Surrogate-model predictions for materials that may not exist (not calculations).

We ran ML-r2SCAN+rVV10 on the AuIn₂(111)/1L-PtS₂ junction and found that its energy per unit area to separate the interface into unrelaxed slabs is 0.61 J m⁻².

When O on N's site in MgGa2SiN4 [I-42m] is calculated with ML-r2SCAN with HSE06 band edges (remark: further charges may be stable), the transition level ε(+1/0) measured from the VBM is 4.06 eV.